Estimates for ideal, clean interfaces

tetragonal CuAu (001) grown on orthorhombic Cu₃Sn (100)
functional: ML-estimated r2SCAN+rVV10
work of separation: 2.9 J/m²

cubic Rh (100) grown on tetragonal BaCu₂O₂ (100)
functional: ML-estimated r2SCAN+rVV10
remark: this method failed a lab check: work of separation
work of separation: 1.8 J/m²

orthorhombic CrB (010) grown on tetragonal BaHI (001)
functional: ML-estimated r2SCAN+rVV10
remark: this method failed a lab check: work of separation
work of separation: 0.7 J/m²

Sr (001) on an IrO₂ (101) substrate
functional: ML-estimated r2SCAN+rVV10
remark: this method has passed no lab check, and failed one on pairs that react
work of separation: 2.9 J/m²

tetragonal Sn (100) grown on hexagonal SrAg₅ (0001)
functional: ML-estimated r2SCAN+rVV10
work of separation: 1.6 J/m²

Pnma FeB(110) on P6/mmm TaB2(10-11)
functional: ML-estimated r2SCAN+rVV10
work of separation: 3.6 J/m²

tetragonal Pt₂Si (101) grown on cubic NdZn (111)
functional: ML-estimated r2SCAN+rVV10
work of separation: 3.2 J/m²

hexagonal Ti₃Al (0001) grown on hexagonal YCu₅ (0001)
functional: ML-estimated r2SCAN+rVV10
work of separation: 4 J/m²

cubic TmAu (111) grown on orthorhombic Si₂N₂O (010)
functional: ML-estimated r2SCAN+rVV10
remark: this method failed a lab check: work of separation
work of separation: 3.1 J/m²

cubic HfRu (100) grown on tetragonal RbN₃ (001)
functional: ML-estimated r2SCAN+rVV10
remark: this method failed a lab check: work of separation
work of separation: 2.3 J/m²

orthorhombic Ti₃B₄ (001) grown on tetragonal Bi₂O₂Te (112)
functional: ML-estimated r2SCAN+rVV10
remark: this method failed a lab check: work of separation
work of separation: 2.7 J/m²

P42/n Zr3Si(100) on Pm-3n Mo3Si(100)
functional: ML-estimated r2SCAN+rVV10
work of separation: 4 J/m²

cubic PdSb₂ (110) grown on cubic Rh (111)
functional: ML-estimated r2SCAN+rVV10
work of separation: 2.9 J/m²

cubic PdSb₂ (100) grown on hexagonal Ta₂GaC (0001)
functional: ML-estimated r2SCAN+rVV10
work of separation: 2.8 J/m²

R-3c CaCO3(10-14) on Fm-3m SrO(100)
functional: ML-estimated r2SCAN+rVV10
work of separation: 0.5 J/m²

hexagonal YSi₂ (101̄1) grown on tetragonal Fe₂B (001)
functional: ML-estimated r2SCAN+rVV10
work of separation: 3.3 J/m²

orthorhombic Au₂O₃ (110) grown on rhombohedral Sr₂NBr (101̄4)
functional: ML-estimated r2SCAN+rVV10
work of separation: 3.1 J/m²

cubic Ir (111) grown on rhombohedral ZnTiO₃ (0001)
functional: ML-estimated r2SCAN+rVV10
remark: this method failed a lab check: work of separation
work of separation: 1.3 J/m²

tetragonal NbRu (110) grown on cubic YSb (100)
functional: ML-estimated r2SCAN+rVV10
work of separation: 2.4 J/m²

cubic RuAl (110) grown on orthorhombic Mo₂C (010)
functional: ML-estimated r2SCAN+rVV10
work of separation: 4.5 J/m²

tetragonal V₃B₂ (100) grown on orthorhombic RuAs₂ (001)
functional: ML-estimated r2SCAN+rVV10
remark: this method failed a lab check: work of separation
work of separation: 4.4 J/m²

monoclinic Nb₂Se₃ (101̄) grown on cubic GaN (100)
functional: ML-estimated r2SCAN+rVV10
remark: this method failed a lab check: work of separation
work of separation: 1.3 J/m²

cubic Rh (111) grown on orthorhombic Pd₂B (110)
functional: ML-estimated r2SCAN+rVV10
work of separation: 3.4 J/m²

cubic ScPtSb (110) grown on orthorhombic CaCl₂ (110)
functional: ML-estimated r2SCAN+rVV10
work of separation: 0.5 J/m²

trigonal Ba₅Ta₄O₁₅ (0001) grown on tetragonal Cu₂CdGeSe₄ (103)
functional: ML-estimated r2SCAN+rVV10
work of separation: 0.4 J/m²

cubic CeO₂ (111) grown on tetragonal PbTiO₃ (100)
functional: ML-estimated r2SCAN+rVV10
work of separation: 1.3 J/m²

Cmcm BaPd(010) on Cmmm Ta5B6(010)
functional: ML-estimated r2SCAN+rVV10
work of separation: 2 J/m²

cubic YRh₂ (111) grown on tetragonal Nb₃B₂ (111)
functional: ML-estimated r2SCAN+rVV10
work of separation: 3.9 J/m²

hexagonal Ti₂GaC (0001) grown on orthorhombic Ti₃B₄ (001)
functional: ML-estimated r2SCAN+rVV10
work of separation: 3.2 J/m²

tetragonal NbRu (111) grown on hexagonal AlN (112̄0)
functional: ML-estimated r2SCAN+rVV10
remark: this method failed a lab check: work of separation
work of separation: 3.2 J/m²

hexagonal NbN (101̄0) grown on tetragonal PbF₄ (001)
functional: ML-estimated r2SCAN+rVV10
remark: this method failed a lab check: work of separation
work of separation: 2.3 J/m²

I4/mmm Pt2Si(101) on R-3m RbHoO2(10-11)
functional: ML-estimated r2SCAN+rVV10
remark: this method failed a lab check: work of separation
work of separation: 0.8 J/m²